Machine-learning estimates, not calculations

Within surrogate r2SCAN+rVV10, LiZn(100)/PdP2O6(010) (remark: this method failed a lab check: work of separation) is found to have a work of separation of 1.37 J/m².

Within surrogate r2SCAN+rVV10, Nb3B4(101)/zirconium(10-11) is found to have a work of separation of 4.66 J/m².

Pc Ag2ZnSiS4(010) on P4mm PbTiO3(100) was studied in surrogate r2SCAN+rVV10, where its work of separation equals 0.55 J/m².

Within surrogate r2SCAN+rVV10, OsAl2(001)/Zr3GeO8(001) is found to have a work of separation of 2.27 J/m².

lanthanum fluorosulfide (101)/AlInAs2(100) [zincblende (110)] was studied in surrogate r2SCAN+rVV10, where its work of separation equals 0.99 J/m².

germanium monosulfide (001)/cesium hexachloroplumbate(IV) (100) was studied in surrogate r2SCAN+rVV10, where its work of separation equals 0.19 J/m².

Within surrogate r2SCAN+rVV10, Ti5Te4(100)/nickel monosilicide (111) is found to have a work of separation of 1.26 J/m².

Within surrogate r2SCAN+rVV10, zirconium(0001)/yttrium oxyfluoride (0001) (remark: this method failed a lab check: work of separation) is found to have a work of separation of 0.78 J/m².

titanium monoselenide (10-10)/gold(I) bromide (001) was studied in surrogate r2SCAN+rVV10 (remark: this method failed a lab check: work of separation), where its work of separation equals 0.22 J/m².

Within surrogate r2SCAN+rVV10, YGe(001)/zinc oxide (11-20) (remark: this method failed a lab check: work of separation) is found to have a work of separation of 1.91 J/m².

Within surrogate r2SCAN+rVV10, Zr5Te4(110)/RbDyO2(0001) (remark: this method failed a lab check: work of separation) is found to have a work of separation of 0.23 J/m².

P42/mnm IrO2(100) on P63/mmc Nb2GaC(0001) was studied in surrogate r2SCAN+rVV10, where its work of separation equals 5.48 J/m².